Surrogate-model predictions

Calculations on a PdAs2(111)/Au(111) junction with ML-estimated r2SCAN+rVV10 yield a work of separation (WoS) of 1.89 J/m2.
Calculations on a Sm(0001)/Ba4Ta2O9(0001) junction with ML-estimated r2SCAN+rVV10 (remark: this method failed a lab check: work of separation) yield a work of separation (WoS) of 0.73 J/m2.